Estimates from a network trained on simulations for possibly hypothetical materials

Crystal & Space group & Theory & Largest frequency gap in the phonon band structure [cm⁻¹] \\
\hline
CuLaTeO6 & No. 163 & ML-r2SCAN+U & 57 \\
LiSr3Be3Sc3O9F4 & No. 160 & ML-DFT (r2SCAN) & 50 \\
TeS & P1 & ML-r2SCAN+rVV10 & 87 \\
AgOCN & No. 58 & ML-DFT (r2SCAN) & 1001 \\